Surrogate-model predictions

formula; method; remark; work of separation [J/m²]
Fm-3m Rh2P(111) on I23 Bi12GeO20(110); ML-r2SCAN+rVV10; this method failed a lab check: work of separation; 0.85
Ba(110) in contact with In2O3(110) (bixbyite type); ML-r2SCAN+rVV10; this method failed a lab check: a work of adhesion's change between two substrates; 2.45
Cu3Au(111) in contact with Pd-terminated delafossite-structured PdCoO2(0001); ML-r2SCAN+rVV10; this method has passed no lab check, and failed one on pairs that react; 3.87
Cu(110) [Fm-3m]/Co2Si(001) [Pnma] interface; ML-r2SCAN+rVV10; -; 4.35
I4/mmm In(001) on P63/mmc WSe2(0001); ML-r2SCAN+rVV10; this method failed a lab check: work of separation; 0.38
Pm-3n Cr3Si(111) on Fm-3m CaTe(100); ML-r2SCAN+rVV10; this method failed a lab check: work of separation; 1.29
Rh(111) on WB(110) (α-MoB structure); ML-r2SCAN+rVV10; this method has passed no lab check, and failed one on pairs that react; 4.67
Co(111) [Fm-3m]/V6C5(0001) [P3112] interface; ML-r2SCAN+rVV10; -; 5.02
CaZn2As2(10-11) [P-3m1]/Ba2Bi2O5(100) [P21/c] interface; ML-r2SCAN+rVV10; -; 0.74
Im-3m Li(110) on Pbcn AlTaO4(010); ML-r2SCAN+rVV10; this method failed a lab check: work of separation; 1.53
Nb(111) [Im-3m]/LaPt2(111) [Fd-3m] interface; ML-r2SCAN+rVV10; -; 3
R3m NiS(02-21) on Pm-3m BaSnO3(110); ML-r2SCAN+rVV10; this method failed a lab check: work of separation; 1.22
Au(100) [Fm-3m]/Ir(110) [Fm-3m] interface; ML-r2SCAN+rVV10; -; 3.51
CoPt(101) [P4/mmm]/Os(10-10) [P63/mmc] interface; ML-r2SCAN+rVV10; -; 4.41
I4/mmm WSi2(110) on Cmcm CaAg(001); ML-r2SCAN+rVV10; -; 2.15
Sn(100) [I41/amd]/BaHI(001) [P4/nmm] interface; ML-r2SCAN+rVV10; this method failed a lab check: work of separation; 0.25
TiAl(101) in contact with N-terminated antiperovskite-structured Ti3AlN(001); ML-r2SCAN+rVV10; this method has passed no lab check, and failed one on pairs that react; 3.07
P42/mnm TaO2(110) on P21/m Ta2Se3(10-1); ML-r2SCAN+rVV10; -; 0.44
LaRu2(110) [Fd-3m]/Nd2O2Se(01-11) [P-3m1] interface; ML-r2SCAN+rVV10; this method failed a lab check: work of separation; 1.56
P6222 NbGe2(10-10) on C2/m ZnV2O6(001); ML-r2SCAN+rVV10; this method failed a lab check: work of separation; 1.7
Pt(111) in contact with Si-terminated 312 MAX-structured Ti3SiC2(0001); ML-r2SCAN+rVV10; this method has passed no lab check, and failed one on pairs that react; 4.7
MgCN2(01-12) [R-3m]/CuCrO2(11-20) [R-3m] interface; ML-r2SCAN+rVV10; -; 1.04
LiGa(111) [Fd-3m]/MgTe(10-10) [P63mc] interface; ML-r2SCAN+rVV10; this method failed a lab check: work of separation; 0.71
P-3m1 ZrTe2(0001) on Cmcm BaCu4S3(010); ML-r2SCAN+rVV10; this method failed a lab check: work of separation; 0.48